# Learned estimates of DFT results for materials that may not exist

According to ML-r2SCAN, BaCa7YSb7Pt8 in Cmcm (remark: without LO-TO splitting) has a highest zone-center phonon of 233 cm⁻¹.

According to ML-HSE06 + spin-orbit coupling, the junction between SiGe (Ge content 75%) and SiGe (Ge content 21.875%) on Si0.28125Ge0.71875(110) (remark: this method failed a lab check) has a hole barrier from the first layer into the second of 0.33 eV.

At the ML-r²SCAN+rVV10 level, monoclinic C10H13NO in P21 shows a bulk modulus of 12.2 GPa.

According to ML-r²SCAN+rVV10 with HSE06 band edges, a tetragonal Mo5Ge3 (110) contact on monoclinic Ba2Bi2O5 (10-1) (remark: this method failed a lab check) has an electron barrier of 0.38 eV.

At the ML-r2SCAN level, Lu5Si3 on Si(001), with segregated Cl shows an interface energy of 0.38 J/m².

According to ML-r²SCAN+rVV10, triclinic GaInSSrTe3 in P1 has an electron effective mass of 0.42 electron masses.

According to ML-r2SCAN, Ca3Y3Al2Ga4Sn2 in I4/mmm has a formation energy of -0.66 eV per atom.

According to ML-r2SCAN, triclinic sodium dimolybdate (Na2Mo2O7) in P-1 (at 300 K) has an isotopically pure lattice thermal conductivity of 1.32 W/(m K).

At the ML-r2SCAN level, a (110)-oriented tetragonal O6PdSn2 surface in P42/mnm shows a surface energy of 1.34 J/m².

According to an ML model of a learned potential, non-crystalline SiSb2S7 has a density of 2.96 g/cm³.

According to ML-r2SCAN, the (100) facet of tetragonal strontium gallium tantalate (Sr2GaTaO6) in P4/mcc has a surface energy of 1.37 J/m².

At the ML-HSE06 + spin-orbit coupling level, Al0.4375Ga0.5625As/In0.125Al0.875P on GaAs(001) (remark: this method failed a lab check) shows an electron barrier from the first layer into the second of -0.57 eV.

According to ML-r²SCAN+rVV10, amorphous C54H26Si20 at 2.037 g/cm³ (remark: a learned potential made the glass) has a Young's modulus of 128 GPa.

At the ML-r²SCAN with hybrid band edges level, the amorphous MgTiO3–GaSb interface (remark: a learned potential made the glass; this method failed a lab check) shows an electron barrier of 1.41 eV.

At the ML-r2SCAN level, HfTi2Mn9 in C2/m shows a bulk modulus of 78 GPa.

At the ML-r²SCAN+rVV10 with HSE06 band edges level, an indium monovacancy in tetragonal AgInSe4Zn2 in I-42m (remark: further charges may be stable) shows a transition level above valence band (0/-1) of 0.67 eV.

At the ML-r2SCAN level, monoclinic strontium metaniobate (SrNb2O6) in C2/m (at 300 K) shows an isotopically pure lattice thermal conductivity of 6.2 W/(m K).

At the ML-HSE06 level, Gd2IrFe6 in P321 shows an estimated band gap of 0.00 eV.

According to ML-r²SCAN+rVV10, non-crystalline aluminum-silicon-tellurium-sulfur (11 at.% Al, 28 at.% Si, 32 at.% Te and 29 at.% S) (remark: a learned potential made the glass) has a density of 3.37 g/cm³.

According to ML-r²SCAN+rVV10, chalcopyrite MgGeAs2 (100)/cubic CaSe (100) (remark: this method failed a lab check) has a work of separation of 0.56 J/m².

According to an ML model of a dielectric-dependent hybrid + spin-orbit coupling, the junction between BaTiO3 and PbTiO3 on Ba0.5Sr0.5Zr0.25Ge0.75O3(001) (remark: this method failed a lab check) has an electron barrier from the first layer into the second of 0.10 eV.

At the ML-r²SCAN+rVV10 level, amorphous Zr51Hf32Y17 oxide (remark: a learned potential made the glass) shows a density of 6.75 g/cm³.

At the ML-B3LYP level, triclinic Ba7CaO32W8 in P1 shows an electronic permittivity of 3.04.

At the ML-r²SCAN+rVV10 level, Rh (001) on top of Nb-terminated NbB2 (0001) (aluminium diboride structure) (remark: this method failed a lab check) shows a work of separation of 6.34 J/m².